ML-r²SCAN gives monoclinic W7CdZnZr [C2/m, monoclinic] a zero-point energy (ZPE) of 28.8 meV/atom.

ML-r²SCAN + spin-orbit coupling gives monoclinic LaRbS2 [P21/c, monoclinic] a valence-band spin splitting of 0.00 meV.

ML-r²SCAN predicts that tetragonal europium sesquioxide [P-421c, tetragonal] has an energy offset between the first and second valence bands of 0.004 eV.

ML-r²SCAN predicts that tetragonal AlSnPd14 [P4/mmm, tetragonal] has an imaginary relative permittivity (2nk) at 633 nm of 18.9.

ML-r²SCAN gives cubic RhReHf2 [Fm-3m, cubic] an ε2 at 1.5 eV excluding the intraband (Drude) term of 29.7.

ML-r²SCAN+rVV10 gives rhombohedral ErNaTe2 [R-3m, rhombohedral] an elastic modulus c12 of 20 GPa.

ML-HSE06 predicts that monoclinic TiBaF5 [C2/c, monoclinic] has an electronic dipole polarizability of 8.2 Å³ per formula unit.

ML-HSE06 predicts that orthorhombic CuSi5O2N2H3Br [Pmc21, orthorhombic] has an estimated smallest direct gap of 2.69 eV.

ML-r²SCAN gives monoclinic K2H2ZrO4 [C2/m, monoclinic] an estimated smallest direct gap of 4.60 eV.

ML-r²SCAN+rVV10 predicts that amorphous TiO2-doped In2O3 (24.6 mol% TiO2) (remark: a learned potential made the glass) has a cation coordination number (mean) of 5.65.

ML-r²SCAN gives monoclinic In2La3Y [C2/m, monoclinic] a universal anisotropy of 1.30.

ML-r²SCAN predicts that rhombohedral Al8NbMg3 [R3m, rhombohedral] has an ε2 at 3 eV excluding the intraband (Drude) term of 19.9.